Q: What does ML-DFT-r2SCAN give for TiZr2O3 (No. 189)?
A: The modulus of rigidity is 130 GPa.

Task: estimate the ML-r2SCAN on a learned potential's paths result for Mg diffusion via vacancies in zincblende MgTe (ion charge: 2, path: the easiest).
Answer: migration barrier 0.73 eV

Task: estimate the ML-r2SCAN+U and PBEsol+U result for V3HfInRb2O12 (No. 198).
Answer: static k value 10.6

Task: estimate the ML-DFT-r2SCAN result for crystalline CrMo/a-Al2O3, interfacial oxygen 7 nm⁻² (remark: a learned potential made the glass; this method failed a lab check).
Answer: effective work function 4.84 eV